A fitted model's guesses for real and hypothetical materials:

MnPSe<sub>2</sub> [R-3m] / ML-r2SCAN / ω<sub>p</sub>: 2.6 eV
Sc<sub>2</sub>NiRu [Fm-3m] / ML-r2SCAN / ω<sub>p</sub>: 4.0 eV
Al<sub>3</sub>V<sub>2</sub>Zn<sub>10</sub>Ag<sub>5</sub> [R3m] / ML-r2SCAN / ω<sub>p</sub>: 3.2 eV
FeNi<sub>2</sub>Ir<sub>3</sub> [C2/m] / ML-r2SCAN / ω<sub>p</sub>: 4.0 eV